Estimated by a model fitted to DFT

θ-Al2O3, nearest-neighbour pair of Hf substituting for Al and one Ca atom in place of a host Al atom
functional: ML-estimated HSE06
remark: shallow levels aren't counted
ε(+1/0) − E_V: 0.49 eV

crystalline InGaZnO4, with Ga and Zn ordered in rows, Zn monovacancy directly beside Y on the In sublattice
functional: estimated HSE06
remark: shallow levels aren't counted
+1/0 level relative to the VBM: 1.14 eV

anatase TiO2 (I41/amd), interstitial Be next to interstitial vanadium (V, which isn't a vacancy)
functional: ML-HSE06
remark: shallow levels aren't counted
(+4/+5) thermodynamic transition level above the valence band edge: 2.53 eV

monoclinic ZrO2 (P21/c), Cl atom occupying an O site paired with a Co interstitial
functional: ML-HSE06
remark: shallow levels aren't counted
position of the +2/+1 level above the VBM: 3.74 eV

monoclinic HfO2, vacancy on the Hf sublattice and Mn on the Hf sublattice side by side
functional: ML-predicted HSE06
remark: shallow levels aren't counted
-3/-4 thermodynamic level (from VBM): 2.38 eV

wurtzite GaN (P63mc), In on Ga's site next to Mo on Ga's site
functional: surrogate HSE06
remark: shallow levels aren't counted
ε(+3/+2) − E_V: 0.79 eV

3C-SiC (F-43m), Ca_C-V_Si pair
functional: ML-HSE06
remark: shallow levels aren't counted
thermodynamic -1/-2 level above the valence band: 2.12 eV

hexagonal La2O3, nearest-neighbour pair of an extra C atom between lattice sites and the Mg-on-La substitution
functional: surrogate HSE06
remark: shallow levels aren't counted
-1/-3 thermodynamic level (from VBM): 3.91 eV

rock-salt MgO, complex of P substituting for Mg and a vacant Mg site
functional: surrogate HSE06
remark: shallow levels aren't counted
location of ε(+2/+1) above the valence band edge: 0.22 eV

tetragonal SrTiO3, single P atom replacing O in the first coordination shell of one P atom in place of a host Ti atom
functional: ML-HSE06
remark: shallow levels aren't counted
transition level above valence band (+8/+6): 0.91 eV

zinc-blende InP, nearest-neighbour pair of Ge substituting for In and the Nb-on-In substitution
functional: estimated HSE06
remark: shallow levels aren't counted
energy of the +3/+2 transition above the valence band top: 0.48 eV

zinc-blende GaAs, Al on Ga's site next to interstitial H
functional: ML-predicted HSE06
remark: shallow levels aren't counted
transition level above valence band (+1/-1): 0.83 eV